Machine-learning estimates, not calculations

According to ML-HSE06, interstitial K next to interstitial Li in monoclinic HfO2 has a binding energy (attraction positive) for K_i(+1) + Li_i(+1) → K_i–Li_i(+2) of -0.08 eV.